| formula | symmetry | case | method | remark | result |
|---|---|---|---|---|---|
| PbAsF7 | #2 | - | ML-r²SCAN+rVV10 | - | electron effective mass m* 1.10 m0 |
| Lu3NbO7 | Cm | (11-1) surface | ML-DFT (r2SCAN) | - | ionization potential (IP) 6.44 eV |
| In0.125Al0.3125Ga0.5625P–GaSb heterointerface on a (001) In0.375Al0.625As substrate | - | - | ML-HSE06 + spin-orbit coupling | this method failed a lab check | CBM of GaSb relative to In0.125Al0.3125Ga0.5625P 0.38 eV |
| Ti6MnGe | Pmma | - | ML-r²SCAN, quasi-harmonic to first order | - | average linear CTE at 300 K (r2SCAN) 9.5 ppm/K |
| HgCaSiS4 | #40 | temperature: 300 | ML-r²SCAN+rVV10 | - | isotopically pure average lattice thermal conductivity at 300 K (r2SCAN, BTE) 0.77 W/(m K) |
| Fm-3m NdN(100) on F-43m CdS(100) | - | - | ML-r²SCAN+rVV10 | this method failed a lab check | ideal work of separation (W_sep) 1.04 J/m² |
| ThH2-type Pt2Si(100) with an In(101) overlayer | - | - | ML-r²SCAN+rVV10 | this method failed a lab check | separation work 2.18 J/m² |
| ZrAlCuS4 | #74 | - | ML-DFT (r2SCAN) | without LO-TO splitting | highest Γ-point phonon frequency 404 1/cm |